Estimates, from a fitted model

compound | ML-estimated refractive index n
Be3La2Ge6O18: 1.8
CdAgBr2Cl: 2.0
Ho2NiY4O10: 2.0
K2CaH4Cl4O2 (P42/mnm): 1.5
CoH4I2O2: 1.9
BiGaSeS6: 2.8
K6S2IO8F: 1.5
CsHNiP2O7: 1.6
Cu2O4Si (R-3): 2.0
Tl3O: 2.7
Cs2Ni(H2V2O7)2·2H2O: 1.8
Cs2Te3H6O12: 1.7
Pr0.03MgNb1.97O6: 2.2
Rb2Pt0.9W0.1Cl6: 1.8
Pb0.9Cd0.1F2: 1.8
Na2SiSe3O9: 1.7
WAl3Cl15: 1.7
Sr2Na2Se4MoO2: 2.3
Mo6BiFe4Li3O27: 2.1
sodium hexafluorostannate: 1.3
Ca3Bi2Ge3O12 (Ia-3d): 2.0
CdH4Br2O2: 1.7
N2H8PtBr6: 2.0
Mn2Na4BaBrCl9: 1.6
GaFeCdS4: 2.4
Cl10Cs3Fe2Na: 1.8
Cd0.2631F2Pb0.591Sr0.132Zn0.0139: 1.7
N2H8MgCl4: 1.6
PAgF6: 1.4
potassium trifluoroberyllate: 1.3
Ag4TeCs2O6 (P213): 2.1
germanium(IV) sulfate: 1.6